| Compound | Symmetry | Case | Functional | Remark | Result |
|---|---|---|---|---|---|
| Na2NiS2 | Cmc21 | at 300 K | ML-r2SCAN+rVV10 | - | κ<sub>L</sub> (isotopically pure) 3 W m⁻¹ K⁻¹ |
| Mn2Cu11Ag2Sb6 | F-43m | - | ML-HSE06 | - | estimated VBM–CBM gap 0.0 eV |
| CuAu (101) bonded to MoN (0001) (δ-MoN structure) | - | - | ML-r2SCAN+rVV10 | this method failed a lab check | work of separation (WoS) 2.2 J/m2 |
| monoclinic C<sub>6</sub>Pb<sub>2</sub>Sn<sub>2</sub>Zr<sub>9</sub> | #12 | - | ML-r2SCAN | - | Drude plasma energy ħΩ_p 3.7 eV |
| BaCa3Pt | Pm-3m | - | ML-r2SCAN+rVV10 | - | K<sub>0</sub> 26 GPa |
| HfIn on top of a-Al<sub>2</sub>O<sub>3</sub> | - | - | ML-r2SCAN | a learned potential made the glass; this method failed a lab check | Φ<sub>m</sub>,eff 4.0 eV |
| orthorhombic CMoPa<sub>2</sub> | #20 | neutral missing C atom, C-rich | ML-r2SCAN | - | formation enthalpy 2.0 eV |
| rhombohedral AlI<sub>3</sub>Mn | #148 | - | ML-r2SCAN+U+rVV10 | - | ΔH<sub>f</sub> -0.6 eV atom⁻¹ |
| amorphous SiO<sub>2</sub>-SnO<sub>2</sub>-WO<sub>3</sub>-ZnO (molar ratio 32:24:23:21) | - | - | ML-r2SCAN+rVV10 | a learned potential made the glass | E<sub>form</sub> -2.2 eV atom⁻¹ |
| Mg5Sc2BiN3 | P1 | - | ML-r2SCAN+rVV10 | - | estimated VBM–CBM gap 0.0 eV |
| monolayer HfSe2 on IrTe2 | - | - | ML-r2SCAN+rVV10 | - | unrelaxed interfacial cleavage energy 0.3 J/m2 |
| tetragonal NbP (101)/TiO<sub>2</sub> (100) (P4<sub>2</sub>/mnm) interface | - | - | ML-r2SCAN+rVV10 with HSE06 band edges | this method failed a lab check | n-type SBH 0.5 eV |